Neural-network predictions for possibly hypothetical materials (not calculations):

With ML-r2SCAN, quasi-harmonic to first order, we obtain for LuP₂Ru₂ in I4/mmm a mean linear thermal expansion coefficient at 300 K from r2SCAN of 8.1 ppm/°C. With ML-r2SCAN, quasi-harmonic to first order, we obtain for NaPd₃ in P6₃/mmc a mean linear thermal expansion coefficient at 300 K from r2SCAN of 16.9 ppm/°C.